Learned estimates of DFT results (not simulated directly).

compound; symmetry; theory; result
potassium bromate; #160; ML-HSE06; electronic permittivity 2.7
Nd3MnAlSe7; Pbam; ML-r2SCAN and HSE06; electronic permittivity 7.4
AgZnGaS3; #20; ML-HSE06; electronic permittivity 5.6
K3Mg2F7; #139; ML-r2SCAN+U and HSE06; electronic permittivity 1.9
NaLaSi(CN2)4; #18; ML-r2SCAN; electronic permittivity 3.2
CrGaSnSeS3; P1; ML-r2SCAN and HSE06; electronic permittivity 8
FrCrF6; C2/m; ML-r2SCAN+U+rVV10 and HSE06; electronic permittivity 2.4
Sr3Sc4O9; #10; ML-r2SCAN0; electronic permittivity 3.6
thallium hexafluoroarsenate; #148; ML-r2SCAN; electronic permittivity by r2SCAN 2.4
LaTiSbO6; P2/m; ML-r2SCAN; electronic permittivity by r2SCAN 4.2
MnIAt; #160; ML-r2SCAN; electronic permittivity by r2SCAN 5.0
Cu4Tl3Al5O16; #155; ML-HSE06; electronic permittivity 4.1